Estimated by a model fitted to DFT

crystal & theory & remark & work of separation W_sep [J/m²] \\
\hline
Pm-3m SrMg(110) on Pnma Ni2Ge(001) & ML-predicted r2SCAN+rVV10 & - & 2.63 \\
P-3m1 Ti2O(10-10)/P4/mmm CoPt(100) & ML-predicted r2SCAN+rVV10 & - & 5.07 \\
Fm-3m Co(111) on Fm-3m MnO(100) & ML-predicted r2SCAN+rVV10 & this method failed a lab check: work of separation & 1.45 \\
P63/mmc Os(10-10)/Pnma Cr3C(010) & ML-predicted r2SCAN+rVV10 & - & 7.6 \\
P21/c NdPO4(010)/C2/m As2Te3(100) & ML-predicted r2SCAN+rVV10 & - & 0.21 \\
Pm-3m HfIr3(100)/Fm-3m ThSe(100) & ML-predicted r2SCAN+rVV10 & - & 3.66 \\
Im-3 IrAs3(110) on R-3 Ba2BiSbO6(11-20) & ML-predicted r2SCAN+rVV10 & - & 0.93 \\
C2/m TiO(001)/I41/amd HfSiO4(110) & ML-predicted r2SCAN+rVV10 & this method failed a lab check: work of separation & 1.8 \\
Cc Ga2Se3(010)/P3121 GaPO4(0001) & ML-predicted r2SCAN+rVV10 & - & 0.75 \\
P-62m TaN(10-11) on Fm-3m Pb(100) & ML-predicted r2SCAN+rVV10 & - & 1.42 \\
R-3m RbNdSe2(10-14)/I-42d AgGaS2(110) & ML-predicted r2SCAN+rVV10 & - & 0.51 \\
P63/mmc Nb2GaC(0001)/Fm-3m AgCl(110) & ML-predicted r2SCAN+rVV10 & this method failed a lab check: work of separation & 2.7 \\